crystal; method; remark; interface separation energy [J/m^2]
tetragonal SrGa₄(101)/orthorhombic LaOS(201) interface; ML-r2SCAN+rVV10; this method failed a lab check; 1.29
orthorhombic CaCl₂(010)/orthorhombic Rb₂S₅(001) interface; ML-r2SCAN+rVV10; this method failed a lab check; 0.34